This document contains no calculations or measurements, only machine-learned estimates of what each named method would give. Some random noise has been added.

ML-HSE06 puts the pair binding energy (energy of the isolated neutral defects minus that of the neutral pair) for one Cl atom in an interstitial position and vanadium at an interstitial site in adjacent positions in the Ge (Fd-3m) lattice at 0.5 eV.
The ML-HSE06 result for the binding energy (energy released when two neutral defects form a neutral pair) of the nearest-neighbour pair of W at an interstitial site and the Li-on-Si substitution in Si is about 2.6 eV.
The ML-HSE06 value of the pair dissociation energy (energy needed to split the neutral pair into isolated neutral defects) for the nearest-neighbour pair of Ru occupying one Si site and Li at a site normally held by Si in SiGe (F-43m) is 0.30 eV.
Property: incremental interstitial binding energy; system: the defect in Ge (Fd-3m) made by adding one vanadium atom in an interstitial position to a vacant site bordered by two C in substitutional positions (remark: all defects neutral); ML-HSE06 value: 5.38 eV.
The interstitial-to-cluster binding energy obtained with ML-HSE06 for the complex formed when one Zr atom in an interstitial position joins a single Al4V defect in germanium (remark: all defects neutral) is about 1.7 eV.
In the ML-HSE06 description of a single Cu interstitial paired with substitutional Cr on the Si site at nearest-neighbour distance in SiGe, the pair binding energy (energy of the isolated neutral defects minus that of the neutral pair) is 1.65 eV.
Our ML-HSE06 estimate of the pair binding energy for Sb occupying one Ge site and N at a site normally held by Ge on neighbouring sites in SiGe (F-43m) (remark: all defects neutral) is 0.80 eV.
System: a single W interstitial next to a single Pd atom replacing Si in SiGe, ordered as zinc blende (the real alloy is random); functional: ML-HSE06; binding energy (drop in energy from two distant neutral defects to one neutral pair): 1.5 eV.
In this work, the interstitial trapping energy for a monovacancy with two Mg substituted in its first shell in silicon after capturing Fe at an interstitial site (remark: all defects neutral) at the ML-HSE06 level is 2.0 eV.
The ML-HSE06 data give the complex binding energy (sum of the two neutral formation energies minus that of the neutral pair) for one Al atom in an interstitial position with F at a site normally held by Si as its nearest neighbour in Si as about 3.63 eV.
Checked the ML-HSE06 binding energy (neutral pair relative to its separate neutral parts, positive if bound) for a defect pair in SiGe, ordered as zinc blende (the real alloy is random) with Au on the Si sublattice next to a single Cr interstitial and got 1.59 eV.
[ML-HSE06] The pair binding energy (neutral charge states, negative if unbound) for Al on the Si sublattice adjacent to a single F interstitial in SiGe, ordered as zinc blende (the real alloy is random) is about 1.3 eV.
System: the defect in Si (Fd-3m) made by adding an interstitial Al atom to a vacancy with one Te on neighbouring lattice sites; functional: ML-HSE06; neutral-interstitial binding energy: about 5.4 eV.
